amorphous silicon-antimony-sulfur (3 at.% Si, 5 at.% Sb and 92 at.% S) was studied in an ML model of a learned potential, where its ρ_mass equals 2.17 g/cc.
Within ML-r2SCAN+rVV10 with HSE06 band edges, tetragonal Si₃Ge(110) [diamond structure (100)] grown on cubic GeTe(110) is found to have a valence band offset ΔE_v (positive if lower in the substrate) of -0.58 eV.
Within ML-DFT-r2SCAN, CF₆GeO (space group P1, no. 1) is found to have an ε(0) of 3.83.
CaY2Be2Ge5As2Pd2 (space group P-1) was studied in ML-DFT-r2SCAN (remark: without LO-TO splitting), where its highest phonon wavenumber at q = 0 (without LO–TO splitting) equals 500 1/cm.
Within ML-r2SCAN+rVV10, C₃H₅N₃O₄S (space group P1, no. 1) is found to have an electron band mass of 5.5 m_e.
a-(Al2O3)0.235(SiO2)0.469(GeO2)0.296 was studied in ML-DFT-r2SCAN (remark: a learned potential made the glass), where its dielectric constant κ (static) equals 5.72.
SiO₂(001) (P4₁2₁2) grown on rhombohedral InGaZnO₄(112̄0) was studied in ML-r2SCAN+rVV10 with HSE06 band edges, where its valence band offset ΔE_v (positive if lower in the substrate) equals -0.96 eV.
Within ML-r2SCAN+rVV10, C₁₅H₂₁F₃ (space group R3, no. 146) is found to have an electron band mass of 3.4 m_e.